Machine-learning estimates for real and hypothetical materials (not simulated directly):

ML-r²SCAN+rVV10 with HSE06 band edges gives Fd-3m CoCr2O4(100) on R-3m AgScO2(01-12) a valence band offset (film relative to the substrate) of 0.1 eV.